formula & space group & functional & lowest plasma frequency [eV] \\
\hline
SbYS₂ & R3̄m & ML-r2SCAN & 0.8 \\
Ba₃Ti₃₅Zn₁₂In₆ & Cmmm & ML-r2SCAN & 0.9 \\
LaBe4Ga & C2/c & ML-r2SCAN & 2.6 \\
Sc2WFeOs4B2 & P4/mbm & ML-r2SCAN & 1.8 \\